GeSiON2 [P21]
functional: ML-r2SCAN+U and HSE06
electronic part of the relative permittivity (ε_el): 3.4